Calculated results with some random noise added

Crystal & Case & Theory & Equilibrium binding energy at the conduction band's bottom [eV] \\
\hline
bulk 2H-MoS2 & Nb on Mo's site next to interstitial H & approximate HSE06 & -0.11 \\